Machine-learning estimates, not calculations

At the ML-HSE06 level, a complex of a P atom occupying a B site and P at a N site in h-BN in P63/mmc shows a binding energy of the complex formed via P_B(-2) + P_N(0) → P_B–P_N(-2) of 2.13 eV.
According to ML-HSE06, the Hf_Si-Sc_Si complex in beta-Si3N4 in P63/m has a binding energy (positive if they attract) (between neutral defects) of 0.16 eV.
At the estimated HSE06 level, Cu on the Hf site next to Lu at a Hf site in monoclinic HfO2 shows a pair binding energy at total charge -3 of -0.14 eV.
At the ML-estimated HSE06 level, a nearest-neighbor pair of F substituting for S and Al substituting for Mo in 2H-MoS2 shows a binding energy (positive if they attract) (Fermi level at the conduction band's bottom) of 1.19 eV.
At the surrogate HSE06 level, a complex of a Cl_O substitution and a cobalt atom at an interstitial site in wurtzite ZnO shows a binding energy evaluated at the conduction band's bottom of -0.64 eV.
At the ML-predicted HSE06 level, interstitial N beside C replacing an Al atom in θ-Al2O3 shows a binding energy with pair and constituents neutral of 4.43 eV.
According to ML-predicted DFT-HSE06, a pair made of a Pd-on-Si substitution and a vanadium-on-Si substitution in 4H-carborundum in P63mc has a binding energy (positive if they attract) (Fermi level at mid-gap) of 0.48 eV.
According to surrogate HSE06, a single Ni interstitial and a single Ni interstitial side by side in zinc-blende BAs has a binding energy in the neutral charge state of 0.15 eV.